Machine-learning estimates, not calculations

surrogate r2SCAN+rVV10 gives hafnium ditelluride (0001) with a MgCu₂ (100) overlayer a work of separation of 1 J/m². surrogate r2SCAN+rVV10 gives rhodium silicide (110) with a niobium tetratelluride (110) overlayer a work of separation of 1 J/m².